Compound	Symmetry	Functional	Remark	Result
CaPtAl3	P21/m, #11	ML-DFT-r2SCAN	-	estimated band gap Eg 0.00 eV
BiYO2Se	P21/m, #11	ML-DFT-r2SCAN	-	electronic contribution to the dielectric constant 6.43
PtSr2La2	P4/mbm, #127	ML-DFT-r2SCAN	-	enthalpy of formation -0.42 eV/atom
film of tetragonal Ti5Se4(100) on monoclinic Pd5B2(100)	-	ML-r²SCAN+rVV10	this method failed a lab check	work of separation (WoS) 1.55 J/m²